Surrogate-model predictions

Ag(111) on LaOCl(001) (matlockite structure) by surrogate r2SCAN+rVV10 (remark: this method failed a lab check: a work of adhesion's change between two substrates) → work of separation (WoS) 0.44 J/m²
ZrIr3 (100)/SrNb2O6 (011) junction by surrogate r2SCAN+rVV10 (remark: this method failed a lab check: work of separation) → work of interfacial separation 1.08 J/m²
Pt2Te3 (0001)/ScPt (110) junction by surrogate r2SCAN+rVV10 → work of interfacial separation 1.3 J/m²
R-3m Bi(01-12) on Im-3m Na(110) by surrogate r2SCAN+rVV10 → work of interfacial separation 0.99 J/m²
KI (110)/ScAlO3 (100) junction by surrogate r2SCAN+rVV10 → work of interfacial separation 0.8 J/m²
P-3m1 TiTe2(0001) on Fd-3m ZrMo2(100) by surrogate r2SCAN+rVV10 → work of interfacial separation 1.91 J/m²
Pm-3m RbGeI3(100) on I4/mmm Ba2ZrO4(001) by surrogate r2SCAN+rVV10 → work of interfacial separation 0.54 J/m²
Co2Si (001)/TaTe2 (20-1) junction by surrogate r2SCAN+rVV10 → work of interfacial separation 1.15 J/m²
CuTe (001)/LaMg (110) junction by surrogate r2SCAN+rVV10 → work of interfacial separation 1.74 J/m²
ZnSnP2 (110)/Mg2Ge (110) junction by surrogate r2SCAN+rVV10 → work of interfacial separation 1.38 J/m²
R-3m TlErS2(0001) on P-3m1 Er2O2Se(0001) by surrogate r2SCAN+rVV10 → work of interfacial separation 0.24 J/m²
P63/mmc AlTi4N3(0001) on P63/mmc Ru2B3(10-11) by surrogate r2SCAN+rVV10 → work of interfacial separation 5.86 J/m²
P63/mmc Tl(0001) on Pm-3m ScAl3(100) by surrogate r2SCAN+rVV10 → work of interfacial separation 1.28 J/m²
P6222 TaGe2(0001) on Pnma IrSi(101) by surrogate r2SCAN+rVV10 → work of interfacial separation 2.91 J/m²
Ti2C (110)/B6As (10-11) junction by surrogate r2SCAN+rVV10 (remark: this method failed a lab check: work of separation) → work of interfacial separation 4.59 J/m²
PdCu3 (100)/CaF2 (110) junction by surrogate r2SCAN+rVV10 (remark: this method failed a lab check: work of separation) → work of interfacial separation 0.56 J/m²
Zr (0001) coating on Ta-terminated TaN (0001) (ε-TaN structure) by surrogate r2SCAN+rVV10 (remark: this method has passed no lab check, and failed one on pairs that react) → work of separation (WoS) 4.74 J/m²
Mo2B (001)/TlBr (110) junction by surrogate r2SCAN+rVV10 (remark: this method failed a lab check: work of separation) → work of interfacial separation 1.28 J/m²
LiAlSi (110)/InGaP2 (112) [zincblende (110)] junction by surrogate r2SCAN+rVV10 → work of interfacial separation 1.97 J/m²
ZrSi2 (021)/LaPd3 (110) junction by surrogate r2SCAN+rVV10 → work of interfacial separation 3.29 J/m²
R-3m CaCN2(01-12) on P-3m1 SrMg2N2(0001) by surrogate r2SCAN+rVV10 → work of interfacial separation 0.76 J/m²
Ir2Si (010)/LaRh2 (110) junction by surrogate r2SCAN+rVV10 → work of interfacial separation 3.94 J/m²
P63/mmc AlTi4N3(0001) on Fm-3m PbSe(111) by surrogate r2SCAN+rVV10 (remark: this method failed a lab check: work of separation) → work of interfacial separation 2.51 J/m²
CsCl (100)/ZnGa2O4 (100) junction by surrogate r2SCAN+rVV10 → work of interfacial separation 1.04 J/m²